Neural-network predictions for materials that may not exist (not calculations).

ML-DFT (r2SCAN) predicts that CuNi₂S₃ (R3m) has an estimated E_gap of 0.00 eV.